Surrogate-model predictions

Task: estimate the estimated r2SCAN+rVV10 result for Fm-3m ThSe(100) on P-3m1 Ag2F(10-10).
Answer: W_sep 2.71 J/m²

Task: estimate the estimated r2SCAN+rVV10 result for La10Si8O3 (10-10) grown on ZrNi3 (0001).
Answer: W_sep 2.76 J/m²

Q: What does estimated r2SCAN+rVV10 give for Ni(111) on OsB2(210) (ruthenium diboride structure) (remark: this method has passed no lab check, and failed one on pairs that react)?
A: The W_sep is 3.77 J/m².

Task: estimate the estimated r2SCAN+rVV10 result for Hf3Al3C5 (0001) grown on Fe2B (101).
Answer: W_sep 2.99 J/m²